Surrogate-model predictions

Q: What does estimated HSE06 hybrid DFT give for a Lu dopant on a Hf site neighboring a Mg dopant on a Hf site in ferroelectric orthorhombic hafnium dioxide?
A: The pair binding energy (positive if bound) for Fermi level at the host's own trapped hole's level is 0.77 eV.